Machine-learning estimates, not calculations

ML-r2SCAN+rVV10 predicts that P2/c Lu2WO6(101) with a P4/nmm ZrSiSe(001) overlayer (remark: this method failed a lab check: work of separation) has a work of separation of 0.61 J m⁻².
ML-r2SCAN+rVV10 predicts that Ama2 Sr2SnS4(100) with a P4_2/mnm GeO2(100) overlayer has a work of separation of 0.32 J m⁻².
ML-r2SCAN+rVV10 predicts that C2/c ZrMo2O8(001) with a Cmce BaSiN2(010) overlayer has a work of separation of 0.72 J m⁻².
ML-r2SCAN+rVV10 gives Pb(111) deposited on LiCl(110) (remark: this method failed a lab check: a work of adhesion's change between two substrates) a work of separation of 0.27 J m⁻².
ML-r2SCAN+rVV10 gives P4/mmm FePt(101) on Pnma PbBr2(100) (remark: this method failed a lab check: work of separation) a work of separation of 0.8 J m⁻².
ML-r2SCAN+rVV10 gives P6/mmm La10Si8O3(10-10) with a P6_3/mmc Tm(10-10) overlayer a work of separation of 2.22 J m⁻².
ML-r2SCAN+rVV10 predicts that P6/mmm YGa2(10-11) with a R-3m PdCoO2(01-12) overlayer has a work of separation of 2.25 J m⁻².
ML-r2SCAN+rVV10 gives Pm-3m BaNbO3(100) with a Fm-3m PtSn2(111) overlayer a work of separation of 1.21 J m⁻².
ML-r2SCAN+rVV10 predicts that AgMg(110) deposited on LiF(110) (remark: this method failed a lab check: a work of adhesion's change between two substrates) has a work of separation of 0.68 J m⁻².
ML-r2SCAN+rVV10 gives P-3m1 NiTe2(0001) on Fm-3m Rb2PtCl6(111) (remark: this method failed a lab check: work of separation) a work of separation of 0.31 J m⁻².
ML-r2SCAN+rVV10 gives V(110) deposited on LiNbO3(11−20) (remark: this method failed a lab check: a work of adhesion's change between two substrates) a work of separation of 2.99 J m⁻².
ML-r2SCAN+rVV10 predicts that P6_3/mmc MoTe2(0001) with an I-42m Cu2CdSnTe4(001) overlayer has a work of separation of 0.3 J m⁻².
ML-r2SCAN+rVV10 gives P-3m1 Zr5Te6(11-20) with an Immm V3B4(110) overlayer a work of separation of 2.53 J m⁻².
ML-r2SCAN+rVV10 gives R-3 BaSnF6(10-10) on R-3c Ga2O3(01-12) a work of separation of 0.72 J m⁻².
ML-r2SCAN+rVV10 predicts that P-3m1 MgI2(0001) with a P6_3mc InN(0001)A overlayer has a work of separation of 0.27 J m⁻².
ML-r2SCAN+rVV10 predicts that P6/mmm NbAu2(11-20) on P4/nmm LaOBr(001) (remark: this method failed a lab check: work of separation) has a work of separation of 0.69 J m⁻².
ML-r2SCAN+rVV10 gives Fm-3m HoS(100) on Pnma CaTiO3(010) (remark: this method failed a lab check: work of separation) a work of separation of 2.63 J m⁻².
ML-r2SCAN+rVV10 predicts that Immm CsS(101) with a Fm-3m YB12(110) overlayer (remark: this method failed a lab check: work of separation) has a work of separation of 0.88 J m⁻².
ML-r2SCAN+rVV10 predicts that P4/mmm CoPt(001) with a Pnma PtGe(001) overlayer has a work of separation of 3.13 J m⁻².
ML-r2SCAN+rVV10 predicts that Ce(111) deposited on LaOCl(001) (remark: this method failed a lab check: a work of adhesion's change between two substrates) has a work of separation of 0.77 J m⁻².
ML-r2SCAN+rVV10 gives Pnma NaMgF3(010) with an I4/mmm TiGa3(112) overlayer (remark: this method failed a lab check: work of separation) a work of separation of 0.76 J m⁻².
ML-r2SCAN+rVV10 gives Im-3m W(100) with a Pm-3m PaIr3(110) overlayer a work of separation of 5.72 J m⁻².
ML-r2SCAN+rVV10 predicts that P4/mbm YB4(001) with a Pm-3m YAg(100) overlayer has a work of separation of 5.78 J m⁻².
ML-r2SCAN+rVV10 predicts that C2/m Y2Si2O7(010) with a R-3m LaCuO2(01-12) overlayer has a work of separation of 1.1 J m⁻².